# Learned estimates of DFT results for materials that may not exist (not first-principles results)

Within ML-r²SCAN, monoclinic Nd2Zr2O7 (neodymium zirconate) (space group Cm) is found to have a shear modulus of 75 GPa.
monoclinic Ca2MnSi2 (space group C2/m) was studied in ML-r²SCAN, where its shear modulus equals 45.7 GPa.
tetragonal PaGeTe (space group P4/nmm) was studied in ML-r2SCAN+rVV10, where its shear modulus equals 53 GPa.
Within ML-r²SCAN, trigonal MnNi2Pd3 (space group P-3m1) is found to have a shear modulus of 67 GPa.
AgSbP2S6 (space group P-1) was studied in ML-r2SCAN+rVV10, where its shear modulus equals 15.3 GPa.
Within ML-r²SCAN, monoclinic Ba6La2B4O15 (space group Cc) is found to have a shear modulus of 35.6 GPa.
tetragonal Sc2RhIn (space group P4/mmm) was studied in ML-r²SCAN, where its shear modulus equals 38.9 GPa.
monoclinic InAgAl2Te4 (space group Pc) was studied in ML-r²SCAN, where its shear modulus equals 14.8 GPa.
CaRh3O (space group Pm-3m) was studied in ML-r²SCAN, where its shear modulus equals 71 GPa.
Within ML-r²SCAN, trigonal Hf2SnO6 (space group P-3m1) is found to have a shear modulus of 97 GPa.
orthorhombic Tc2Re3O12 (space group Cmm2) was studied in ML-r²SCAN, where its shear modulus equals 110 GPa.
orthorhombic Ce6O (space group Fddd) was studied in ML-PBEsol, where its shear modulus equals 29.0 GPa.
rhombohedral Rh4PtSc4Ge (space group R-3m) was studied in ML-r²SCAN, where its shear modulus equals 41.8 GPa.
Within ML-r²SCAN, ZnSc8Ti9N18 (space group R3m) is found to have a shear modulus of 175 GPa.
Within ML-r²SCAN, orthorhombic RhMg2Au (space group Cmcm) is found to have a shear modulus of 40.3 GPa.
monoclinic Bi2CoMnO6 (space group P21/c) was studied in ML-r2SCAN+U, where its shear modulus equals 66 GPa.